Estimated by a model fitted to DFT

## MoSi<sub>2</sub>(110)/LaTe(100)
ML-r2SCAN+rVV10 results
interface separation energy: 1.7 J/m2

## Pt<sub>2</sub>Te<sub>3</sub>(0001)/AuSn(0001)
ML-r2SCAN+rVV10 results
interface separation energy: 0.9 J/m2

## β-Co(100)/Nb<sub>5</sub>Si<sub>3</sub>(110)
ML-r2SCAN+rVV10 results
interface separation energy: 4.4 J/m2

## Nb(111)/hexagonal Co(0001)
ML-r2SCAN+rVV10 results
interface separation energy: 4.1 J/m2

## YB<sub>12</sub>(100)/ScSe(100)
ML-r2SCAN+rVV10 results
interface separation energy: 2.1 J/m2

## ZrTe<sub>2</sub>(0001)/CeO<sub>2</sub>(111)
ML-r2SCAN+rVV10 results
remark: this method failed a lab check: work of separation
interface separation energy: 0.5 J/m2

## I4/mcm Fe2B(101) on Pmmn Cu3Ge(001)
ML-r2SCAN+rVV10 results
interface separation energy: 3 J/m2

## P42/mnm MgF2(100) on P21/c LaTaO4(001)
ML-r2SCAN+rVV10 results
interface separation energy: 1 J/m2

## R-3m Bi4Se3(0001) on R-3m SnSb2Te4(0001)
ML-r2SCAN+rVV10 results
remark: this method failed a lab check: work of separation
interface separation energy: 0.4 J/m2

## Tl(0001) deposited on MoC(10−10) (tungsten carbide type)
ML-r2SCAN+rVV10 results
remark: this method has passed no lab check, and failed one on pairs that react
work of interfacial separation per unit area: 1.6 J/m2

## Cu<sub>2</sub>ZnSnSe<sub>4</sub>(100)/RbF(100)
ML-r2SCAN+rVV10 results
interface separation energy: 0.2 J/m2

## NbAu<sub>2</sub>(11-20)/TiNb<sub>3</sub>O<sub>6</sub>(10-11)
ML-r2SCAN+rVV10 results
remark: this method failed a lab check: work of separation
interface separation energy: 1.6 J/m2